## K₃SbO in Cm
ML-r²SCAN+rVV10 results
formation energy per atom: -1.05 eV per atom

## Ba₉Y₂In₅H₂ in P3̄1m
ML-DFT (r2SCAN) results
formation energy per atom: -0.42 eV per atom